| compound | method | predicted first layer's gap [eV] |
|---|---|---|
| In0.25Al0.25Ga0.5As0.75P0.25/Al0.1875Ga0.8125As0.8125P0.1875 on GaAs(001) | ML-HSE06 with spin–orbit coupling | 1.64 |
| AlAs0.9375P0.0625/Cd0.625Mg0.375S on Si0.46875Ge0.53125(001) | ML-HSE06 with spin–orbit coupling | 1.92 |
| AlxGa1−xSb (x = 0.0625)/In0.25Al0.1875Ga0.5625Sb heterojunction, (001) orientation, at the in-plane lattice constant of InAs | ML-HSE06 with spin–orbit coupling | 0.65 |
| CdSe/MgSe1−xTex (x = 0.125) heterojunction, (001) orientation, at the in-plane lattice constant of InAs | ML-HSE06 with spin–orbit coupling | 1.35 |
| AlxGa1−xAs (x = 0.6875)/InxAl1−xP (x = 0.125) heterojunction, (110) orientation, at the in-plane lattice constant of GaAs | ML-HSE06 with spin–orbit coupling | 1.95 |
| Zn0.625Mg0.375S0.9375Te0.0625/In0.25Al0.1875Ga0.5625As0.25Sb0.75 heterojunction, (110) orientation, at the in-plane lattice constant of Sn | ML-HSE06 with spin–orbit coupling | 1.14 |
| MgSe1−xTex (x = 0.8125)/AlxGa1−xSb (x = 0.6875) heterojunction, (001) orientation, at the in-plane lattice constant of GaSb | ML-HSE06 with spin–orbit coupling | 2.69 |
| In0.4375Al0.5625As0.375Sb0.625/InAs on InP(001) | ML-HSE06 with spin–orbit coupling | 1.05 |